{"formula": "Ni5CuGa2", "sg": "Pbam", "xc": "ML-r2SCAN", "elastic constant C44 [GPa]": 121.7}